formula  symmetry  case  functional  result
orthorhombic Ca$_{21}$CoCuBi$_8$Br$_{22}$  #55  -  ML-r²SCAN  estimated volumetric deformation potential of the energy gap 0.97 eV
tetragonal RaAgF$_4$ (radium silver fluoride)  #140  -  ML-r²SCAN  Debye temperature from the mean phonon frequency 368 K
monoclinic iodyl disulfate  #14  calculated at 300 K  ML-r²SCAN  lattice contribution to the thermal conductivity with 100 nm grains 1.02 W/m-K
NbS3  Cmcm  -  ML-r2SCAN+rVV10  ε$_2$^inter(1.5 eV) 4.04
orthorhombic Y$_2$HfS$_5$ (yttrium hafnium sulfide)  #62  calculated at 300 K  ML-r²SCAN  κ$_{lat}$ (c axis) 3.35 W/m-K
monoclinic Sc$_5$PS$_5$  #12  -  ML-r²SCAN  real permittivity ε′ at 633 nm 3.6
ScAlSe3  I212121  -  ML-r2SCAN+rVV10  estimated V(∂E$_g$^dir/∂V) 1.21 eV
monoclinic ScTa$_{18}$Ni$_4$SnMo$_{15}$Ru  #8  -  ML-r²SCAN  absorption cross section per unit volume of a small sphere in water from 400 to 700 nm 11.0 μm²/μm³